Calculated results with some random noise added

Compound; Symmetry; Case; Method; Remark; Result
HfZrO4; Pc; La on Hf's site next to La on Hf's site, an ordered alloy; approximate HSE06; "La_Hf–La_Hf(-2) can rearrange into a lower defect; La_Hf–La_Hf can rearrange into a lower defect"; binding energy of the complex formed via La_Hf(-1) + La_Hf(-1) → La_Hf–La_Hf(-2) -0.34 eV
α-Al2O3; -; C_Al substitutional defect and a single Ca atom replacing Al side by side; approximate HSE06; the host may rearrange around C_Al–Ca_Al(+2); +2/+1 level relative to the VBM 0.64 eV
monoclinic ZrO2; -; nearest-neighbor pair of tantalum substituting for zirconium and a scandium atom occupying a zirconium site; approximate HSE06; -; binding energy (positive if they attract) (between neutral defects) 4.2 eV
HfO2; Pca21; Al_Hf-N_O complex; approximate HSE06; -; charge transition level (+1/-1) below the conduction band minimum 3.72 eV
low quartz (SiO2); -; nearest-neighbour pair of C at a site normally held by Si and a single N atom replacing O; approximate HSE06; -; binding energy (positive if they attract) (between neutral defects) 0.5 eV
zinc-blende GaAs; -; vacancy of As next to a vacancy of Ga; approximate HSE06; "v_As can rearrange into a lower defect; v_Ga can rearrange into a lower defect"; binding energy (positive if they attract) (v_As(+1) + v_Ga(-3) → v_As–v_Ga(-2)) 2.43 eV
SiC; -; +1 state of the In interstitial, 4H; approximate HSE06; -; migration energy (within the (0 0 1) plane) 3.52 eV
wurtzite BeO; -; complex of a vacancy on the Be sublattice and substitutional F on the O site at nearest-neighbour separation; approximate HSE06; -; binding energy (positive if they attract) (F_O(-1) + v_Be(-2) → F_O–v_Be(-3)) 0.43 eV
bcc W; -; Nb on the W site paired with a W vacancy; approximate r2SCAN; -; hopping barrier for long-range diffusion (in all three dimensions) 2.09 eV
α-Ge; -; Al_Ge substitutional defect with N on the Ge sublattice as its nearest neighbour; approximate HSE06; -; transition level for 0/-2 relative to the VBM 0.46 eV
AlAs; F-43m; migration of interstitial Ge, zinc-blende, charge +2; approximate r2SCAN; -; migration barrier (in all three dimensions) 1.16 eV
wurtzite GaN; -; N vacancy beside S at a N site; approximate HSE06; -; energy of the +2/+1 transition below the conduction band bottom 0.35 eV
diamond cubic Si; Fd-3m; first-neighbour pair formed by a single Pt atom replacing Si and one H atom in an interstitial position; approximate HSE06; -; position of the 0/-1 level above the VBM 0.78 eV
TaN; P-6m2; substitutional Al on the Ta sublattice diffusing with a Ta vacancy, WC-type; approximate r2SCAN; 2 of the search's elastic bands or relaxations gave no result, which could hide a lower path; hopping barrier for long-range diffusion (within the (0 0 1) plane) 3.71 eV
LiTaO3; -; interstitially diffusing Sn [+4], rhombohedral; approximate HSE06; In r2SCAN the search met a form with two or more host atoms on other elements' sites, 2.0 eV under the path's top; hopping barrier for long-range diffusion (in all three dimensions) 4.03 eV
w-AlN; -; interstitial N adjacent to Ga substituting for Al; approximate HSE06; -; binding energy of the complex formed via Ga_Al(0) + N_i(+1) → Ga_Al–N_i(+1) -0.06 eV